ML-HSE06, on the structure from r²SCAN+U gives GaO$_8$RhV$_2$ in C2/m, monoclinic a high-frequency relative permittivity of 4.69.
ML-r²SCAN predicts that Bi2Ge3O9 in P63/m has a high-frequency relative permittivity of 3.73.
ML-HSE06, on the structure from r²SCAN+rVV10 predicts that AlGdTe$_3$ in R3m, rhombohedral has an ion-clamped dielectric constant from the HSE06 hybrid functional of 7.80.
ML-HSE gives C$_2$Li$_4$O$_7$Tl$_2$ in Cm, monoclinic a high-frequency relative permittivity of 3.26.
ML-HSE predicts that GaIr$_6$O$_{36}$Sc$_{17}$ in P1, triclinic has a high-frequency relative permittivity of 4.62.
ML-HSE gives CaO$_4$Rh$_4$Se$_4$Zn in P3, trigonal a high-frequency relative permittivity of 9.9.
ML-HSE06, on the structure from r²SCAN+U gives BeNi2TeO6 in R3 an ion-clamped dielectric constant from the HSE06 hybrid functional of 3.98.
ML-r²SCAN+rVV10 and HSE06 predicts that CuF$_6$Mn in R$\bar{3}$, rhombohedral has a high-frequency relative permittivity of 3.13.
ML-r²SCAN+U and HSE06 predicts that Ga$_2$K$_3$NaO$_8$ in P$\bar{3}$m1, trigonal has a high-frequency relative permittivity of 2.51.
ML-HSE gives Ti2MnTe6O18 in P21/c a high-frequency relative permittivity of 4.35.
ML-r²SCANh predicts that BeGa$_2$O$_3$S in P$\bar{1}$, triclinic has a high-frequency relative permittivity of 3.69.
ML-HSE gives LiSrTe$_3$Y in Cmcm, orthorhombic a high-frequency relative permittivity of 6.61.